{"formula": "BaCu2GeS4", "sg": "P3121", "case": "vacant germanium site (VGe), defect formation energy minimized over growth conditions", "xc": "ML-r2SCAN with HSE06 band edges", "remark": "further charges may be stable", "formation energy (E_F = E_g/2) [eV]": 2.43}
{"formula": "RuAl(110) on PtSi(111) (MnP structure)", "xc": "ML-r2SCAN+rVV10", "remark": "this method failed a lab check", "separation work [J/m^2]": 3.41}
{"formula": "I4/mmm ZrAl3(001) on P63/mmc Co(0001)", "xc": "ML-r2SCAN+rVV10", "remark": "this method failed a lab check", "ideal work of separation (W_sep) [J/m^2]": 3.92}
{"formula": "MnCu2Mg8", "sg": "Aea2", "xc": "ML-DFT (r2SCAN)", "heat of formation [eV per atom]": 0.01}